Predictions of a model fitted to DFT for possibly hypothetical materials (not calculations).

With ML-r2SCAN with HSE06's shift, we obtain for amorphous Si86Al9Y5 oxynitride with 46% N (remark: a learned potential made the glass; this method failed a lab check) a predicted optical band gap E_g from the Tauc plot of 5.00 eV.
Calculations on amorphous Si36Al34Ti24P6 oxide with ML-r2SCAN with HSE06's shift (remark: a learned potential made the glass; this method failed a lab check) yield a predicted optical band gap E_g from the Tauc plot of 4.50 eV.
Calculations on amorphous Hf88Sr12 oxide with ML-r2SCAN with HSE06's shift (remark: a learned potential made the glass; this method failed a lab check) yield a predicted optical band gap E_g from the Tauc plot of 5.52 eV.
With ML-r2SCAN with HSE06's shift, we obtain for amorphous Ta92Si8 oxynitride with 7% N (remark: a learned potential made the glass; this method failed a lab check) a predicted optical band gap E_g from the Tauc plot of 4.23 eV.
Calculations on a-Zr0.72Al0.28Ox with ML-r2SCAN with HSE06's shift (remark: a learned potential made the glass; this method failed a lab check) yield a predicted optical band gap E_g from the Tauc plot of 5.22 eV.
Calculations on amorphous aluminum silicon yttrium oxynitride (Al0.51Si0.43Y0.06O1.083N0.421) with ML-r2SCAN with HSE06's shift (remark: a learned potential made the glass; this method failed a lab check) yield a predicted optical band gap E_g from the Tauc plot of 5.23 eV.
With ML-r2SCAN with HSE06's shift, we obtain for a-Al0.49Ba0.29Si0.13Sr0.09Ox (remark: a learned potential made the glass; this method failed a lab check) a predicted optical band gap E_g from the Tauc plot of 5.42 eV.
Calculations on a-La0.76Ba0.19B0.05Ox with ML-r2SCAN with HSE06's shift (remark: a learned potential made the glass; this method failed a lab check) yield a predicted optical band gap E_g from the Tauc plot of 4.68 eV.
With ML-r2SCAN with HSE06's shift, we obtain for a-Se0.68Si0.21S0.11 (remark: a learned potential made the glass; this method failed a lab check) a predicted optical band gap E_g from the Tauc plot of 1.87 eV.
Calculations on amorphous Si96Ca4 oxynitride with 65% N with ML-r2SCAN with HSE06's shift (remark: a learned potential made the glass; this method failed a lab check) yield a predicted optical band gap E_g from the Tauc plot of 4.90 eV.
Calculations on amorphous La51Al32Ti17 oxide with ML-r2SCAN with HSE06's shift (remark: a learned potential made the glass; this method failed a lab check) yield a predicted optical band gap E_g from the Tauc plot of 4.80 eV.
With ML-r2SCAN with HSE06's shift, we obtain for amorphous Si68Ta18Pb14 oxynitride with 40% N (remark: a learned potential made the glass; this method failed a lab check) a predicted optical band gap E_g from the Tauc plot of 3.68 eV.
Calculations on a-Sb0.45Se0.34S0.21 with ML-r2SCAN with HSE06's shift (remark: a learned potential made the glass; this method failed a lab check) yield a predicted optical band gap E_g from the Tauc plot of 1.29 eV.
With ML-r2SCAN with HSE06's shift, we obtain for amorphous silicon strontium oxynitride (Si0.86Sr0.14O1.009N0.567) (remark: a learned potential made the glass; this method failed a lab check) a predicted optical band gap E_g from the Tauc plot of 5.27 eV.
Calculations on a-Al0.65Hf0.28Ti0.07Ox with ML-r2SCAN with HSE06's shift (remark: a learned potential made the glass; this method failed a lab check) yield a predicted optical band gap E_g from the Tauc plot of 4.39 eV.
With ML-r2SCAN with HSE06's shift, we obtain for amorphous zirconium gallium yttrium oxynitride (Zr0.6Ga0.23Y0.17O0.72N0.72) (remark: a learned potential made the glass; this method failed a lab check) a predicted optical band gap E_g from the Tauc plot of 3.11 eV.
With ML-r2SCAN with HSE06's shift, we obtain for amorphous Ti67La29Sr4 oxide (remark: a learned potential made the glass; this method failed a lab check) a predicted optical band gap E_g from the Tauc plot of 4.31 eV.
Calculations on a-Al0.56La0.37Sr0.07Ox with ML-r2SCAN with HSE06's shift (remark: a learned potential made the glass; this method failed a lab check) yield a predicted optical band gap E_g from the Tauc plot of 5.74 eV.
With ML-r2SCAN with HSE06's shift, we obtain for a-Hf0.75W0.25Ox (remark: a learned potential made the glass; this method failed a lab check) a predicted optical band gap E_g from the Tauc plot of 4.15 eV.
With ML-r2SCAN with HSE06's shift, we obtain for amorphous Hf58Zr34Ge8 oxide (remark: a learned potential made the glass; this method failed a lab check) a predicted optical band gap E_g from the Tauc plot of 5.23 eV.
With ML-r2SCAN with HSE06's shift, we obtain for a-Sn0.66Ga0.24Zn0.1Ox (remark: a learned potential made the glass; this method failed a lab check) a predicted optical band gap E_g from the Tauc plot of 2.33 eV.
With ML-r2SCAN with HSE06's shift, we obtain for amorphous Si50Mg28Ni22 oxynitride with 9% N (remark: a learned potential made the glass; this method failed a lab check) a predicted optical band gap E_g from the Tauc plot of 4.88 eV.
With ML-r2SCAN with HSE06's shift, we obtain for a-As0.4Sb0.22Ge0.19Si0.19 (remark: a learned potential made the glass; this method failed a lab check) a predicted optical band gap E_g from the Tauc plot of 0.57 eV.
With ML-r2SCAN with HSE06's shift, we obtain for amorphous Ag16As12Ge4S68 (remark: a learned potential made the glass; this method failed a lab check) a predicted optical band gap E_g from the Tauc plot of 1.50 eV.
Calculations on amorphous potassium boron oxynitride (K0.91B0.09O0.156N0.289) with ML-r2SCAN with HSE06's shift (remark: a learned potential made the glass; this method failed a lab check) yield a predicted optical band gap E_g from the Tauc plot of 2.25 eV.
Calculations on a-Hf0.36Ge0.34La0.3Ox with ML-r2SCAN with HSE06's shift (remark: a learned potential made the glass; this method failed a lab check) yield a predicted optical band gap E_g from the Tauc plot of 5.32 eV.
Calculations on a-Se0.52Ge0.19Sb0.18In0.11 with ML-r2SCAN with HSE06's shift (remark: a learned potential made the glass; this method failed a lab check) yield a predicted optical band gap E_g from the Tauc plot of 0.86 eV.
With ML-r2SCAN with HSE06's shift, we obtain for a-Ge0.33S0.27As0.23Te0.17 (remark: a learned potential made the glass; this method failed a lab check) a predicted optical band gap E_g from the Tauc plot of 0.83 eV.
With ML-r2SCAN with HSE06's shift, we obtain for a-Al0.63Ti0.3Sr0.07Ox (remark: a learned potential made the glass; this method failed a lab check) a predicted optical band gap E_g from the Tauc plot of 4.40 eV.
Calculations on a-Te0.48As0.29Ge0.12P0.11 with ML-r2SCAN with HSE06's shift (remark: a learned potential made the glass; this method failed a lab check) yield a predicted optical band gap E_g from the Tauc plot of 0.62 eV.
Calculations on amorphous Ba79Cu21 oxynitride with 24% N with ML-r2SCAN with HSE06's shift (remark: a learned potential made the glass; this method failed a lab check) yield a predicted optical band gap E_g from the Tauc plot of 2.57 eV.
With ML-r2SCAN with HSE06's shift, we obtain for a-GeSiOx (Ge:Si = 88:12) (remark: a learned potential made the glass; this method failed a lab check) a predicted optical band gap E_g from the Tauc plot of 5.06 eV.